Li₃Ca₃Mg₄Cd₂Sb₇ (P3, trigonal) | ML-DFT-r2SCAN (remark: without LO-TO splitting) | highest phonon wavenumber at q = 0 (without LO–TO splitting): 323 cm^-1